Machine-learning estimates, not calculations

crystal; method; work of separation (WoS) [J/m2]
NiSb2(010)/ScRh3(100); ML-estimated r2SCAN+rVV10; 3.1